orthorhombic ordered Mg0.5Zn2Hg1.5SO3 in Pmn21 was studied in ML-r2SCAN shifted to the HSE06 gap+SOC, where its E_onset (direct absorption, α = 1/μm) equals 1.45 eV.
orthorhombic Pd3Ta2S8 in Pbam was studied in ML-r2SCAN shifted to the HSE06 gap, where its E_onset (direct absorption, α = 1/μm) equals 1.53 eV.
orthorhombic ordered C2NSI0.5Cl0.5 in Pnma was studied in ML-r2SCAN+rVV10 shifted to the HSE06 gap, where its E_onset (direct absorption, α = 1/μm) equals 2.28 eV.
orthorhombic Ba2ZrO4 in Fmmm was studied in ML-r2SCAN shifted to the HSE06 gap, where its E_onset (direct absorption, α = 1/μm) equals 4.86 eV.